At the ML-r2SCAN+rVV10 level, bilayer SnSe3 (remark: this method failed a lab check) shows an interfacial work of separation of 0.295 J m-2. According to ML-r2SCAN+rVV10, bilayer TiTe2Br2 (remark: this method failed a lab check) has an interfacial work of separation of 0.242 J m-2. According to ML-r2SCAN+rVV10, the Nb2STe6 homobilayer (remark: this method failed a lab check) has an interfacial work of separation of 0.342 J m-2. At the ML-r2SCAN+rVV10 level, the CaGeTe3 homobilayer (remark: this method failed a lab check) shows an interfacial work of separation of 0.279 J m-2. According to ML-r2SCAN+rVV10, the V2AsI2 homobilayer (remark: this method failed a lab check) has an interfacial work of separation of 0.274 J m-2. At the ML-r2SCAN+rVV10 level, BL CdCl2 (SG #164) (remark: this method failed a lab check) shows an interfacial work of separation of 0.181 J m-2. According to ML-r2SCAN+rVV10, the TaS2Se2 homobilayer (remark: this method failed a lab check) has an interfacial work of separation of 0.286 J m-2. At the ML-r2SCAN+rVV10 level, the VFe2 homobilayer (remark: this method failed a lab check) shows an interfacial work of separation of 0.386 J m-2. At the ML-r2SCAN+rVV10 level, the Ni2AsSe2 homobilayer (remark: this method failed a lab check) shows an interfacial work of separation of 0.415 J m-2. According to ML-r2SCAN+rVV10, the CoO2N2Se2 homobilayer (remark: this method failed a lab check) has an interfacial work of separation of 0.253 J m-2. According to ML-r2SCAN+rVV10, the PtSeO3 homobilayer (remark: this method failed a lab check) has an interfacial work of separation of 0.419 J m-2. At the ML-r2SCAN+rVV10 level, the TiNCl3 homobilayer (remark: this method failed a lab check) shows an interfacial work of separation of 0.164 J m-2. At the ML-r2SCAN+rVV10 level, the AuI homobilayer (remark: this method failed a lab check) shows an interfacial work of separation of 0.262 J m-2. At the ML-r2SCAN+rVV10 level, the TiCl2 homobilayer (remark: this method failed a lab check) shows an interfacial work of separation of 0.198 J m-2. According to ML-r2SCAN+rVV10, the CuC2S2O6F6 homobilayer (remark: this method failed a lab check) has an interfacial work of separation of 0.162 J m-2. According to ML-r2SCAN+rVV10, the PdS homobilayer (remark: this method failed a lab check) has an interfacial work of separation of 0.496 J m-2. According to ML-r2SCAN+rVV10, the PdSeS homobilayer (remark: this method failed a lab check) has an interfacial work of separation of 0.413 J m-2. At the ML-r2SCAN+rVV10 level, bilayer SiGaP2Se6 (remark: this method failed a lab check) shows an interfacial work of separation of 0.255 J m-2. According to ML-r2SCAN+rVV10, bilayer Re3P4Cl (remark: this method failed a lab check) has an interfacial work of separation of 0.398 J m-2. According to ML-r2SCAN+rVV10, the AlI3 homobilayer (remark: this method failed a lab check) has an interfacial work of separation of 0.166 J m-2. At the ML-r2SCAN+rVV10 level, bilayer AsSe2 (remark: this method failed a lab check) shows an interfacial work of separation of 0.303 J m-2. According to ML-r2SCAN+rVV10, the YBr3 homobilayer (remark: this method failed a lab check) has an interfacial work of separation of 0.160 J m-2. According to ML-r2SCAN+rVV10, the MnHCl homobilayer (remark: this method failed a lab check) has an interfacial work of separation of 0.243 J m-2. According to ML-r2SCAN+rVV10, the CoSe2 homobilayer (remark: this method failed a lab check) has an interfacial work of separation of 0.692 J m-2. According to ML-r2SCAN+rVV10, the NaHf2O4(OH) homobilayer (remark: this method failed a lab check) has an interfacial work of separation of 0.580 J m-2. At the ML-r2SCAN+rVV10 level, the Ti5P2Te4 homobilayer (remark: this method failed a lab check) shows an interfacial work of separation of 0.379 J m-2. At the ML-r2SCAN+rVV10 level, the Ni2SbTe2 homobilayer (remark: this method failed a lab check) shows an interfacial work of separation of 0.423 J m-2. At the ML-r2SCAN+rVV10 level, the MnSe homobilayer (remark: this method failed a lab check) shows an interfacial work of separation of 0.350 J m-2. At the ML-r2SCAN+rVV10 level, the Hf2PTe2 homobilayer (remark: this method failed a lab check) shows an interfacial work of separation of 0.355 J m-2. At the ML-r2SCAN+rVV10 level, bilayer Nb2CS2 (remark: this method failed a lab check) shows an interfacial work of separation of 0.384 J m-2. At the ML-r2SCAN+rVV10 level, the Cd2O5 homobilayer (remark: this method failed a lab check) shows an interfacial work of separation of 0.475 J m-2. According to ML-r2SCAN+rVV10, bilayer ZrGeTe4 (remark: this method failed a lab check) has an interfacial work of separation of 0.347 J m-2.